Values estimated by a neural network for known or invented materials.

With ML-r2SCAN, we obtain for InAgSr2AsPH2 (space group R3m, #160) an estimated band-gap energy of 0.93 eV.
With ML-r2SCAN+U, we obtain for OsFe10MnSrBaO22 (space group P-1, #2) an electron effective mass of 4.1 mₑ.
Calculations on the (10-14) surface of Al2WCN2 (space group R3m) with ML-r2SCAN yield a work function of 4.05 eV.
Calculations on Bi4RuI2 (space group I4/m, #87) with ML-r2SCAN+rVV10 (remark: without LO-TO splitting) yield a highest optical phonon frequency at Γ of 241 cm-1.
With ML-r2SCAN+U, we obtain for NaGe2CrO6 (space group C2/c, #15) (absolute temperature 300 K) an isotopically pure lattice thermal conductivity of 5.0 W m-1 K-1.
With ML-r2SCAN+rVV10 with HSE06 band edges, we obtain for CoAl(110)/Cu2O(111) (cuprite type) an n-SBH of 0.95 eV.
Calculations on Ce(111)/BeO(11−20) (wurtzite type) with ML-r2SCAN+rVV10 (remark: this method failed a lab check) yield an ideal work of separation (W_sep) of 0.95 J/m².
With ML-r2SCAN, we obtain for Ca6In6SiAg (space group P-6) an estimated band-gap energy of 0.00 eV.
With ML-r2SCAN+U, we obtain for PtMnTaO6 (space group P42nm) an electron effective mass of 1.63 mₑ.
Calculations on ScB (space group R-3m) with ML-PBEsol yield a heat of formation of -0.57 eV/atom.
With ML-r2SCAN+rVV10, we obtain for potassium trihydrogen selenite (space group Pbcn, #60) a hole effective mass of 4.8 mₑ.
With ML-r2SCAN, we obtain for Al3Mn4Nb2C3 (space group C2/c, #15) an intraband plasma frequency of 1.89 eV.
With ML-r2SCAN+rVV10, we obtain for PdAg2RbCsTe3 (space group I-4, #82) a heat of formation of -0.56 eV/atom.
With ML-r2SCAN+rVV10, we obtain for InCd3AgS5 (space group P1, #1) a bulk elastic modulus of 61 GPa.
Calculations on Pnma Ru2Si(010)/Fm-3m BaTe(100) with ML-r2SCAN+rVV10 (remark: this method failed a lab check) yield a separation work of 1.25 J/m².
With ML-r2SCAN+rVV10 with HSE06 band edges, we obtain for I4/mmm Sr2ZnN2(001) on F-43m BN(100) a valence band discontinuity ΔE_v (positive if higher in Sr2ZnN2) of 0.65 eV.
With ML-r2SCAN+U+rVV10, we obtain for Mo2NaO2Cl6 (space group C2/m, #12) a heat of formation of -1.45 eV/atom.
Calculations on amorphous Hf2Pr2O7 on monolayer WSe2 with ML-r2SCAN with hybrid band edges (remark: a learned potential made the glass; this method failed a lab check; 4f levels left out) yield an electron injection barrier of 2.59 eV.
With an ML model of the study of a defect (r2SCAN, against HSE06's band edges), we obtain for a Cl interstitial defect in ZnBa2O3 (space group C2/c, #15) (remark: further charges may be stable) a formation energy of the defect with the Fermi level at mid-gap, under growth conditions that favour it of 2.83 eV.
Calculations on a crystalline Hf3NbC4 electrode on amorphous ZrO2, interfacial oxygen 2 nm⁻² with ML-r2SCAN (remark: a learned potential made the glass) yield an unrelaxed W_sep of 4.26 J/m².
With ML-r2SCAN, we obtain for In6Ba (space group I4/mmm, #139) a bulk elastic modulus of 39.3 GPa.
With ML-r2SCAN, we obtain for amorphous In16Ge13Se36Te35 (remark: a learned potential made the glass) a static k value of 19.8.
Calculations on a (30-31)-oriented Ag13La3Si2 surface (space group P6/mmm, #191) with ML-r2SCAN yield a meta-GGA (r2SCAN) adsorption energy for *O of -1.97 eV.
With ML-r2SCAN, we obtain for amorphous Al52Ta29Si19 oxide (remark: a learned potential made the glass) an estimated bandgap energy with band tails included of 3.83 eV.